Surrogate-model predictions for possibly hypothetical materials (not calculations)

- largely disordered Sc3Pt on amorphous Al2O3: ML-r2SCAN (remark: a learned potential made the glass; this method failed a lab check) effective workfunction Φ_eff 3.38 eV
- crystalline Ta3NbN4/HfSiO4 gate stack: ML-r2SCAN (remark: a learned potential made the glass; this method failed a lab check) effective workfunction Φ_eff 5.05 eV
- SbY/HfO2 gate stack: ML-r2SCAN (remark: a learned potential made the glass; this method failed a lab check) effective workfunction Φ_eff 3.42 eV
- Ni3Cr/SiO2 gate stack: ML-r2SCAN (remark: a learned potential made the glass; this method failed a lab check) effective workfunction Φ_eff 4.34 eV
- HfRh/SiO2 gate stack: ML-r2SCAN (remark: a learned potential made the glass; this method failed a lab check) effective workfunction Φ_eff 3.93 eV
- largely disordered IrTi on amorphous Al2O3: ML-r2SCAN (remark: a learned potential made the glass; this method failed a lab check) effective workfunction Φ_eff 4.13 eV
- Sr3V/Al2O3 gate stack, with 4.5 interfacial O atoms per nm²: ML-r2SCAN (remark: a learned potential made the glass; this method failed a lab check) effective workfunction Φ_eff 3.13 eV
- CoW/SiO2 gate stack: ML-r2SCAN (remark: a learned potential made the glass; this method failed a lab check) effective workfunction Φ_eff 4.30 eV
- CoZr/SiO2 gate stack: ML-r2SCAN (remark: a learned potential made the glass; this method failed a lab check) effective workfunction Φ_eff 3.48 eV
- largely disordered In3Mo on amorphous ZrO2: ML-r2SCAN (remark: a learned potential made the glass; this method failed a lab check) effective workfunction Φ_eff 4.01 eV
- AuV/Al2O3 gate stack: ML-r2SCAN (remark: a learned potential made the glass; this method failed a lab check) effective workfunction Φ_eff 4.42 eV
- crystalline NbVC2/ZrO2 gate stack, with 4.5 interfacial O atoms per nm²: ML-r2SCAN (remark: a learned potential made the glass; this method failed a lab check) effective workfunction Φ_eff 3.83 eV